Properties predicted by machine learning for real and hypothetical materials (not calculations).

Hg0.6875Zn0.1875Cd0.125S0.0625Te0.9375/MgS0.0625Te0.9375 on CdTe(001)
functional: ML-HSE06+SOC
remark: this method failed a lab check
electron barrier from the first layer into the second layer: 1.71 eV

amorphous silicon lanthanum boron oxynitride (Si0.5La0.3B0.2O0.803N0.631)
functional: ML-DFT-r2SCAN
remark: a learned potential made the glass
static relative permittivity: 12.6

a-Ga0.42Te0.36Ge0.22
functional: ML-DFT-r2SCAN
remark: a learned potential made the glass
static relative permittivity: 18.5

ThMgTlIr2Rh (space group Cm), (001) surface
functional: ML-RPBE
sulfur adsorption energy calculated with the RPBE functional: -1.44 eV

NaRhS2 (space group P-3m1)
functional: ML-DFT-r2SCAN
direction-averaged coefficient of linear thermal expansion (CLTE) at 300 K: 14.0 ×10⁻⁶ K⁻¹

Y5Rh4Sn (space group P4/mmm)
functional: ML-DFT-r2SCAN
estimated E_gap: 0.00 eV

FrLiCdSe2 (space group I-4m2), (114) surface
functional: ML-DFT-r2SCAN
ionization energy: 4.56 eV

CsZr4O4(AsO4)3 (space group P-42m)
functional: ML-DFT-HSE06
estimated E_gap: 5.94 eV

AcNb7O12 (space group P21/c), N atom occupying an O lattice site
functional: ML-DFT-HSE06
remark: further charges may be stable
(0/+) thermodynamic transition level above the valence band edge: 0.16 eV

Y5Mg4 (space group P63/mcm)
functional: ML-DFT-r2SCAN
estimated E_gap: 0.00 eV

magnesium nitrate (Mg(NO3)2) (space group Pa-3), missing O atom
functional: ML-r2SCAN with HSE06 band edges
remark: further charges may be stable
(0/+) thermodynamic transition level above the valence band edge: 1.31 eV

CoO-terminated delafossite-structured PtCoO2(01−11) with a scandium(0001) overlayer
functional: ML-r2SCAN+rVV10
remark: this method failed a lab check
work of separation: 5.34 J m⁻²

RbYS2 (space group R-3m), vanadium atom occupying an Y lattice site
functional: ML-r2SCAN+rVV10 with HSE06 band edges
remark: further charges may be stable
(−/0) thermodynamic transition level above the valence band edge: 2.28 eV

Mo0.4Zr0.36P0.14Al0.1 metallic glass
functional: ML-DFT-r2SCAN
remark: a learned potential made the glass; the modulus is about 15% above a fully relaxed glass's
Young's modulus: 136 GPa

ReTeSe (space group P-1)
functional: ML-DFT-HSE06
estimated E_gap: 1.07 eV

ordered ZnSnAs1.5P0.5 (space group C2), O atom occupying an As lattice site, at the chemical potential limit most favorable to the defect
functional: ML-r2SCAN+rVV10 with HSE06 band edges
remark: further charges may be stable
formation energy for EF in the middle of the band gap: 1.93 eV

Tb5O4(SO3)2Cl3 (space group C2/m), Cl vacancy diffusion, ion charge: -1, path: the easiest
functional: ML-HSE06 on a learned potential's paths
Em: 0.80 eV

CsIn5Te8 (space group P-4)
functional: ML-DFT-HSE06
estimated E_gap: 1.57 eV

CaFe2Sb2(PO4)6 (space group R-3)
functional: ML-r2SCAN+U and HSE06
high-frequency relative permittivity: 2.90

BaZrN2 (space group P63/mmc)
functional: ML-DFT-r2SCAN
formation energy: -1.37 eV/atom

Sr2Hf7ZnSnSeO18 (space group P-1)
functional: ML-DFT-HSE06
estimated E_gap: 3.85 eV

bismuth(III) telluride (Bi2Te3) (space group I41/amd), neutral missing Te atom, Te-rich limit
functional: ML-DFT-r2SCAN
formation enthalpy: 1.40 eV

Mg4Rh6PdAs6 (space group Im-3m), (211) surface
functional: ML-DFT-r2SCAN
workfunction: 4.27 eV

MgGaOSCl (space group P-3m1)
functional: ML-r2SCAN+rVV10
hole mass: 2.46 m_e

TaAgAl2 (space group P4/mmm)
functional: ML-DFT-r2SCAN
estimated E_gap: 0.00 eV

Zr3Ni4Si2 (space group P-62m)
functional: ML-DFT-r2SCAN
bulk modulus B0: 172 GPa

silicon carbide (11−20) (4H type) with a tin(100) overlayer
functional: ML-r2SCAN+rVV10 with HSE06 band edges
electron barrier height: 1.50 eV

ordered AlCuSi0.5Ge0.5HgSe4 (space group P21)
functional: ML-DFT-r2SCAN
optical dielectric constant calculated with r2SCAN: 8.6

crystalline Ti3Ru electrode on a-HfO2, interfacial oxygen 2 nm⁻²
functional: ML-DFT-r2SCAN
remark: a learned potential made the glass
work per unit area to separate the interface without relaxation: 4.25 J m⁻²

NbO(AsO4) (space group P4/n), N on O's site, in the growth that favours it most
functional: ML-r2SCAN with HSE06 band edges
remark: further charges may be stable
formation energy for EF in the middle of the band gap: 4.14 eV

Na2ZnSiO4 (space group Pc), P on Si's site, in the growth that favours it most
functional: ML-r2SCAN with HSE06 band edges
remark: further charges may be stable
formation energy for EF in the middle of the band gap: -0.64 eV

LaRhO3 (space group Pnma), Ca on La's site, in the growth that favours it most
functional: ML-r2SCAN with HSE06 band edges
remark: further charges may be stable
formation energy for EF in the middle of the band gap: -0.03 eV